Estimates from a network trained on simulations for known or invented materials (not calculations)

Calculations on intermetallic Zr<sub>4</sub>Pd<sub>3</sub>Pt (Pm) with ML-DFT (r2SCAN) yield an imaginary permittivity ε″ at 633 nm of 19.3.
Calculations on IrFe<sub>3</sub>Al<sub>2</sub>Zr<sub>4</sub>O<sub>5</sub> (P4/mmm) with ML-DFT (r2SCAN) yield a spectral reflectance R(λ) at 450 nm of 42.9 %.
With ML-r²SCAN+rVV10, we obtain for the B-terminated ZrB<sub>2</sub> (0001) (aluminium diboride structure)–In (101) interface (remark: this method failed a lab check) a min(W<sub>sep</sub>, 2γ_metal) of 1.03 J/m².
With ML-r²SCAN+U, we obtain for the copper magnesium oxide CuMg<sub>15</sub>O<sub>16</sub> (I4/mmm) a highest zone-center longitudinal optical phonon frequency of 704 1/cm.
With ML-r²SCAN shifted to the HSE06 gap, we obtain for the sodium hafnium fluoride Na<sub>3</sub>HfF<sub>7</sub> (Cm) a limiting efficiency of a 0.5-micrometre-thick solar cell based on the direct absorption spectrum of 0.0 %.
With ML-r²SCAN+U, we obtain for the copper gallium aluminum oxide Cu<sub>3</sub>Ga<sub>2</sub>AlO<sub>6</sub> (P6<sub>3</sub>/mcm) a Θ<sub>D</sub> of 526 K.
Calculations on KLiCa2F6 (I-42d) with ML-r²SCAN shifted to the HSE06 gap yield a refractive index at 589 nm of 1.41.
Calculations on TmCuIn2 (Cmcm) with ML-DFT (r2SCAN) (remark: 4f moments left out) yield a current spin polarisation P of 3 %.
With ML-DFT (r2SCAN), we obtain for CaZn2N2 (P-3m1) (at 300 K) a phonon thermal conductivity (κ<sub>ph</sub>) of 9.6 W/(m·K).
With ML-DFT (r2SCAN), we obtain for Ti<sub>3</sub>CBi (Cmcm) an electrical resistivity times electron mean free path (ρ·λ) for transport along the best axis of 12.2 ×10⁻¹⁶ Ω m².
With ML-r²SCAN+rVV10 shifted to the HSE06 gap, we obtain for Cs2FI7 (I4/mmm) a limiting efficiency of a 0.5-micrometre-thick solar cell based on the direct absorption spectrum of 18.6 %.
Calculations on La<sub>2</sub>ZnN<sub>4</sub>Ga<sub>3</sub> (P-4m2) with ML-DFT (r2SCAN) yield a DOS at the Fermi level of 0.173 per eV per atom.